These calculated values have been blurred a little, so none is exact

approximate HSE06 predicts that an yttrium substitutional on hafnium adjacent to a magnesium substitutional on hafnium in ferroelectric orthorhombic hafnium oxide (remark: the host may rearrange around Mg_Hf(0)) has a pair binding energy (Mg_Hf⁰ + Y_Hf⁻ ⇌ (Mg_Hf-Y_Hf)⁻, > 0 is attractive) of 0.93 eV.
approximate HSE06 gives oxygen at an interstitial site adjacent to oxygen at an interstitial site in 4H-silicon carbide a transition level (0/2−) above Ev of 2.19 eV.